Task: estimate the ML-r²SCAN result for Ti3Mn2Pt5Sb5 in Imm2.
Answer: spin polarization ratio at the Fermi energy (absolute value) 45.8 %

Task: estimate the ML-r²SCAN+rVV10 result for C2H12Br4HgN2O in P21/m.
Answer: single-crystal elastic constant C12 12 GPa